Estimates, from a fitted model

ML-estimated atomic volume [Å³]
Ho26Ru8N9 | 20
Al2FeSe4 | 23
Li2.8Cu2.2Ba2Ca3O11 | 12.7
Sr0.3Yb0.26Cl2.7 | 30
LuCu2Sn | 17.4
NiFe2Ge2 | 12.8
double perovskite Ba2TmSbO6 | 14.7
C5H7BrO2Mn | 11.3
C12H14O16Mn3 | 10.2
SrTiF6 | 13.7
In4CoS6O | 21
CsInH6O2F6 | 12.2
RhO14 (R-3m) | 14.4
NbMo3Se8 | 20
Rb2Zr2NiH12O6F12 | 11.6
Na2BeGeO4 | 11.3